Surrogate-model predictions

Formula; Theory; Remark; W_sep [J/m^2]
cubic VH2(111)/NaCl-type InTe(110); ML-predicted r2SCAN+rVV10; -; 0.86
P63/mmc NiSb(0001) on P-3m1 La2O3(0001); ML-predicted r2SCAN+rVV10; this method failed a lab check: work of separation; 2.18
C11b TaNi2(110)/orthorhombic Sb2S3(100); ML-predicted r2SCAN+rVV10; this method failed a lab check: work of separation; 2.35
Fm-3m InTe(111) on P-3m1 Ag2F(01-11); ML-predicted r2SCAN+rVV10; -; 1.25